ML estimates for known or invented materials (not simulated directly):

Crystal & Method & Remark & Electron injection barrier [eV] \\
\hline
SiGe(110) contacted by HfGe & ML-r2SCAN with HSE06 band edges & this method failed a lab check & 0.59 \\
Ti2N on InAlAs2(001) & ML-r2SCAN with HSE06 band edges & this method failed a lab check & 0.54 \\
Ga₂AsSb(001) contacted by NbNi₃ & ML-r2SCAN with HSE06 band edges & this method failed a lab check & 0.15 \\
MoIr on In2AsP(001) & ML-r2SCAN with HSE06 band edges & this method failed a lab check & 0.02 \\
AlN(0001̄) contacted by TaNi₂ & ML-r2SCAN with HSE06 band edges & this method failed a lab check & 2.49 \\
AlN(0001̄) contacted by RhTe & ML-r2SCAN with HSE06 band edges & this method failed a lab check & 3.54 \\
BAs(001) contacted by Ni₂Ga₃ & ML-r2SCAN with HSE06 band edges & this method failed a lab check & 1.38 \\
Ge(100) contacted by Au₂Bi & ML-r2SCAN with HSE06 band edges & this method failed a lab check & 0.63 \\
InGaAs₂(001) contacted by TaC & ML-r2SCAN with HSE06 band edges & this method failed a lab check & -0.16 \\
3C-SiC(110) contacted by Eu & ML-r2SCAN with HSE06 band edges & this method failed a lab check & 0.65 \\
AlGaN₂(0001) contacted by ZrOs & ML-r2SCAN with HSE06 band edges & this method failed a lab check & 1.11 \\
Hf2Au on AlGaSb2(001) & ML-r2SCAN with HSE06 band edges & this method failed a lab check & 0.40 \\
β-Ga₂O₃(001) contacted by Ir & ML-r2SCAN with HSE06 band edges & this method failed a lab check & 1.27 \\
β-Ga₂O₃(100) contacted by RuSb & ML-r2SCAN with HSE06 band edges & this method failed a lab check & 1.02 \\
6H-SiC(0001) contacted by Ca₂In & ML-r2SCAN with HSE06 band edges & this method failed a lab check & 0.97 \\
TiB2 on CdS(000-1) & ML-r2SCAN with HSE06 band edges & this method failed a lab check & 0.30 \\